Estimates, from a fitted model

Key facts about ZnBeC4S4As4
• ML-estimated electron affinity: 2.8 electron volts